Calculated results with some random noise added

HfO2 (space group Pca21), F substituting for O next to Si replacing a Hf atom by approximate HSE06 (remark: some electrons of F_O–Si_Hf(-3) may be the host's own) => binding energy associated with F_O(-1) + Si_Hf(-2) → F_O–Si_Hf(-3) 0.7 eV
wurtzite GaN, N vacancy by approximate HSE06 => depth of the +1/0 level below the CBM -0.34 eV
4H-SiC, substitutional Ga on the Si site adjacent to the V_Si defect by approximate HSE06 (remark: Ga_Si–v_Si(-4) may not be converged; Ga_Si–v_Si can rearrange into a lower defect; v_Si can rearrange into a lower defect) => stabilization energy of the pair in Ga_Si(-1) + v_Si(-3) → Ga_Si–v_Si(-4) -1.04 eV
alpha-Al2O3 (space group R-3c), nearest-neighbour configuration of N on the O sublattice and Zr occupying one Al site by approximate HSE06 => transition level above valence band (0/-1) 6.66 eV